| crystal | method | remark | predicted Tauc optical gap [eV] |
|---|---|---|---|
| a-SiO2–HfO2–TiO2 (40 mol% SiO2, 40 mol% HfO2, 20 mol% TiO2) | ML-r2SCAN with HSE06's shift | a learned potential made the glass; this method failed a lab check | 4.4 |
| a-(Ta2O5)0.446(Al2O3)0.207(SiO2)0.347 | ML-r2SCAN with HSE06's shift | a learned potential made the glass; this method failed a lab check | 4.9 |
| a-HfO2–Ta2O5–La2O3 (91.3 mol% HfO2, 7.1 mol% Ta2O5, 1.6 mol% La2O3) | ML-r2SCAN with HSE06's shift | a learned potential made the glass; this method failed a lab check | 5.1 |
| amorphous Hf41Zr36Al23 oxide | ML-r2SCAN with HSE06's shift | a learned potential made the glass; this method failed a lab check | 5.3 |
| a-(Nb2O5)0.379(TiO2)0.621 | ML-r2SCAN with HSE06's shift | a learned potential made the glass; this method failed a lab check | 4.1 |
| a-SiO2–Y2O3–P2O5 (93 mol% SiO2, 4.3 mol% Y2O3, 2.7 mol% P2O5) | ML-r2SCAN with HSE06's shift | a learned potential made the glass; this method failed a lab check | 7.0 |
| amorphous Si62La24Sc14 oxide | ML-r2SCAN with HSE06's shift | a learned potential made the glass; this method failed a lab check | 6.4 |
| a-(ZnO)0.74(K2O)0.11(Ga2O3)0.046(WO3)0.104 | ML-r2SCAN with HSE06's shift | a learned potential made the glass; this method failed a lab check | 3.1 |
| a-TiO2–ZrO2 (77 mol% TiO2, 23 mol% ZrO2) | ML-r2SCAN with HSE06's shift | a learned potential made the glass; this method failed a lab check | 4.1 |
| amorphous Nb97Si3 oxide | ML-r2SCAN with HSE06's shift | a learned potential made the glass; this method failed a lab check | 4.1 |
| a-(ZnO)0.537(Ga2O3)0.152(WO3)0.244(In2O3)0.067 | ML-r2SCAN with HSE06's shift | a learned potential made the glass; this method failed a lab check | 3.7 |
| a-Ge37Te15Se48 (at.%) | ML-r2SCAN with HSE06's shift | a learned potential made the glass; this method failed a lab check | 1.0 |